single-layer MoS2/NiSi2(111) interface; ML-r2SCAN+rVV10; unrelaxed work of separation W_sep 0.37 J/m^2
BaPbTi2O6 (I4mm, no. 107); ML-HSEsol; predicted energy gap 3.27 eV